{"compound": "CsZn2(BO3)F2", "space_group": "R32", "method": "ML-HSE06", "estimated band-gap energy [eV]": 5.67}
{"compound": "Na3Mg2Cu4O12", "space_group": "C2/c", "method": "ML-HSE06", "estimated band-gap energy [eV]": 0.96}
{"compound": "Th3La2O9", "space_group": "C2/m, No. 12", "method": "ML-HSE06", "estimated band-gap energy [eV]": 5.28}
{"compound": "La3HfSb5", "space_group": "P63/mcm", "method": "ML-HSE06", "estimated band-gap energy [eV]": 0.00}